Estimates from a network trained on simulations (not first-principles results).

At the ML-DFT (r2SCAN) level, monoclinic strontium bismuth aluminum oxide (Sr$_{2}$BiAlO$_{5}$) [P2$_{1}$, no. 4] (at T = 300 K) shows an isotopically pure lattice thermal conductivity of 1.58 W/(m K).
According to ML-DFT (r2SCAN), Sc11Pt4Al9 [Cmmm] has a formation energy of -0.81 eV/atom.
According to ML-DFT (r2SCAN), monoclinic holmium nickel phosphide (Ho$_{2}$Ni$_{12}$P$_{7}$) [P2$_{1}$/c, no. 14] has a plasma frequency of 1.98 eV.
According to ML-r2SCAN+rVV10 with HSE06 band edges, Be(0001) on YF3(111) (β-YF3 structure) has an electron barrier of 4.09 eV.
At the ML-r2SCAN+rVV10 with HSE06 band edges level, the B3 AlSb(110)/α-BaCu$_{2}$Se$_{2}$(101) interface shows a valence offset (film less substrate) of 0.29 eV.
At the ML model of a dielectric-dependent hybrid+SOC level, the β-(Al$_{x}$Ga$_{1-x}$)$_{2}$O$_{3}$ (x = 0.625)/β-(Al$_{x}$Ga$_{1-x}$)$_{2}$O$_{3}$ (x = 0.75) interface, pseudomorphic on β-Ga$_{2}$O$_{3}$(010) (remark: this method failed a lab check) shows an electron barrier from the first layer into the second of 0.18 eV.
At the ML-DFT (r2SCAN) level, the Pt(Re) alloy at 750 K shows a free energy of segregation to grain boundaries of 0.00 eV.
At the ML-DFT (r2SCAN) level, glassy aluminum silicon lanthanum oxynitride (Al$_{0.48}$Si$_{0.42}$La$_{0.1}$O$_{1.352}$N$_{0.239}$) (remark: a learned potential made the glass) shows a formation energy of -2.79 eV/atom.
At the ML-r2SCAN+rVV10 with HSE06 band edges level, ML MoSi$_{2}$N$_{4}$ on a Sn(100) electrode (remark: this method failed a lab check) shows an electron barrier of 0.44 eV.
According to ML-r2SCAN+U, YCr2MoO6 [R3] has a shear modulus of 81 GPa.
According to ML-r2SCAN with hybrid band edges, a GaN channel with an a-Sn$_{0.8}$La$_{0.2}$O$_{1.9}$ dielectric (remark: a learned potential made the glass; this method failed a lab check) has an electron barrier of -0.73 eV.
According to ML-hybrid DFT (HSE06), orthorhombic lanthanum molybdenum sulfide (La$_{3}$MoS$_{7}$) [P222$_{1}$, no. 17] has an electronic permittivity of 8.2.
According to ML-DFT (r2SCAN), orthorhombic intermetallic Pd$_{8}$In$_{2}$Ga [Immm, no. 71] has a bulk modulus of 152 GPa.
At the ML-hybrid DFT (HSE06) level, the (103) surface of Ba3ZnON2 [P4/mmm] (from the bulk band edges) shows an ionization potential of 2.48 eV.
According to ML-DFT (r2SCAN), a dilute Co solute in Zr [P63/mmc] has a heat of solution from its element of 1.00 eV.
According to ML-BEEF-vdW, on RPBE's structures, a (100) slab of tetragonal hafnium titanium niobium nitride (Hf$_{2}$TiNbN$_{4}$) [I4/mmm, no. 139] has an adsorption energy of H by BEEF-vdW of -0.32 eV.
According to an ML model of a dielectric-dependent hybrid+SOC, the AgNbO$_{3}$/Ba$_{0.5}$Ca$_{0.5}$Sn$_{0.75}$Ti$_{0.25}$O$_{3}$ interface, pseudomorphic on NaNbO$_{3}$(001) (remark: this method failed a lab check) has a hole barrier from the first layer into the second of 1.42 eV.
At the ML-r2SCAN+rVV10 level, glassy Ta$_{0.42}$Ca$_{0.36}$Ti$_{0.11}$Te$_{0.11}$O$_{1.85}$ (remark: a learned potential made the glass) shows a Young's modulus of 78 GPa.
At the ML-hybrid DFT (HSE06) level, a niobium-for-zirconium substitution in tetragonal calcium zirconium titanium oxide (Ca$_{2}$ZrTiO$_{6}$) [P4mm, no. 99] (remark: further charges may be stable) shows a transition level above valence band (+1/0) of 3.81 eV.
At the ML-r2SCAN+rVV10 with HSE06 band edges level, orthorhombic Ag$_{3}$Sn(100) on a monoclinic HfS$_{3}$(001) substrate (remark: this method failed a lab check) shows an electron barrier of 0.16 eV.
At the ML-DFT (r2SCAN) level, the Co(Mn) alloy at 600 K shows a free energy of segregation to grain boundaries of -0.25 eV.
At the ML-DD-RSH-CAM level, a hydrogen interstitial in tetragonal Mg$_{2}$B$_{24}$C [P$\bar{4}$n2, no. 118] (remark: further charges may be stable) shows a transition level above valence band (0/-1) of 2.80 eV.
At the ML-r2SCAN+rVV10 level, orthorhombic cesium calcium mercury bromide (Cs$_{3}$CaHg$_{2}$Br$_{9}$) [P2$_{1}$2$_{1}$2$_{1}$, no. 19] shows a hole mass of 2.62 m_e.
According to ML-r2SCAN+rVV10, the orthorhombic intermetallic Ba$_{4}$PbBi$_{5}$(001) surface [Pmmm, no. 47] has a surface energy of 0.48 J/m2.
According to ML-DFT (r2SCAN), V6FeCu3Ni2 [Cm] has a bulk modulus of 171 GPa.
At the ML model of a learned potential level, glassy Te$_{0.39}$Si$_{0.24}$Se$_{0.24}$Sb$_{0.13}$ shows a density of 4.27 g/cm³.
According to ML-DFT (r2SCAN), the tetragonal intermetallic Mn$_{2}$Pd$_{2}$Al(105) surface [I4/mmm, no. 139] has a surface energy of 1.51 J/m2.
At the ML-r2SCAN+rVV10 level, triclinic silver copper palladium bromide (Ag$_{2}$CuPdBr$_{6}$) [P1, no. 1] shows an electron effective mass of 6.7 m_e.
At the ML-hybrid DFT (HSE06) level, trigonal Bi$_{2}$Te$_{2}$BrCl [P3m1, no. 156] shows an estimated band gap of 1.50 eV.
At the ML model of a dielectric-dependent hybrid+SOC level, the LaAlO$_{3}$/Ba$_{x}$Ca$_{1-x}$TiO$_{3}$ (x = 0.5) interface, pseudomorphic on YScO$_{3}$(001) (remark: this method failed a lab check) shows a hole barrier from the first layer into the second of -0.13 eV.
At the ML-r2SCAN+rVV10 level, glassy Nb$_{0.66}$Mg$_{0.25}$Y$_{0.09}$O$_{2.04}$ (remark: a learned potential made the glass) shows a Young's modulus of 87 GPa.
According to ML-DFT (r2SCAN), monoclinic intermetallic Sr$_{3}$AgZn [P2$_{1}$/m, no. 11] has a plasma frequency of 2.66 eV.